Predictions of a model fitted to DFT for possibly hypothetical materials (not simulated directly).

| crystal | space group | system | theory | remark | result |
|---|---|---|---|---|---|
| Sr2GaMoO6 | I4/m | - | ML-r2SCAN+U | - | estimated band-gap energy 1.21 eV |
| TiN on a GaP(110) substrate | - | - | ML-r2SCAN | - | energy per unit interface area 1.87 J/m^2 |
| TiCuNaS₃ | Pnma | N_S | ML-r2SCAN with HSE06 band edges | further charges may be stable | trap level Et − Ev (+1/0) 0.09 eV |
| crystalline Zr₃Hf/amorphous ZrO₂ interface | - | - | ML-r2SCAN | a learned potential made the glass | rigid work of separation 4.42 J/m^2 |
| Pt₂MnScGe₂ | R3m | - | ML-r2SCAN | - | formation energy from the elements -0.81 eV/atom |
| Ti₃Se₄ | Fd3̄m | - | ML-HSE06 | - | estimated band-gap energy 0.10 eV |
| (010) Ni₂TeOF₄ surface | Cmcm | - | ML-r2SCAN+rVV10 | - | ionization potential (IP) 6.19 eV |
| amorphous Ta43Ba38Hf19 oxide | - | - | ML-r2SCAN with HSE06's shift | a learned potential made the glass; this method failed a lab check | estimated optical band gap Eg from the Tauc plot 5.23 eV |